1. MnPd8Ga2 (space group C2/m), neutral V_Pd center, μ_Pd at the Pd-rich limit: ML-r2SCAN E_f 1.16 eV
2. YB2H22C12N4 (space group C2): ML-r2SCAN and r2SCAN+rVV10 clamped-ion dielectric permittivity ε(∞) 2.79
3. Sr5Cd12SnAs12 (space group P-31m), temperature: 300: ML-r2SCAN Tr(κ_L)/3 of the isotopically pure material at 300 K (BTE, r2SCAN functional) 0.95 W/(m K)
4. amorphous Si–Sc–Al–Ti–O (17.7 at.% Si, 7.1 at.% Sc, 5.3 at.% Al, 5.3 at.% Ti and 64.6 at.% O): ML-r2SCAN (remark: a learned potential made the glass) estimated bandgap with tail states 3.32 eV
5. film of KCl (100) on BaCeO3 (010): ML-r2SCAN+rVV10 with HSE06 band edges VBO (film − the substrate) -1.33 eV
6. Ca(SeCP)2·4H2O (space group P3221): ML-r2SCAN+rVV10 (remark: without LO-TO splitting) ω_max(Γ) 3542 cm⁻¹
7. bilayer MnCo2S4: ML-r2SCAN+rVV10 (remark: this method failed a lab check) interfacial work of separation 0.426 J m-2
8. omega-phase titanium, dilute solid solution of tantalum: ML-r2SCAN enthalpy of solution from the pure element 0.35 eV
9. amorphous Zr–Hf–Bi–O–N (19.9 at.% Zr, 11.1 at.% Hf, 8.8 at.% Bi, 30.1 at.% O and 30.1 at.% N): ML-r2SCAN+rVV10 (remark: a learned potential made the glass) density 7.50 g/cc
10. Hf3Ru4Zn (space group P4/mmm): ML-r2SCAN E_form -0.67 eV/atom
11. film of rhombohedral Al2O3 (0001) on cubic Ga (100): ML-r2SCAN+rVV10 with HSE06 band edges VBO (film − the substrate) -3.39 eV
12. amorphous AsSbTe (atomic ratio As:Sb:Te = 22:27:51): ML-r2SCAN (remark: a learned potential made the glass) static dielectric constant 38.3